Estimated by a model fitted to DFT

Task: estimate the ML-HSE06 result for Hf-site Zr next to O-site Se in monoclinic HfO₂.
Answer: binding energy of the complex (positive = bound) for EF = Ev + Eg/2 0.06 eV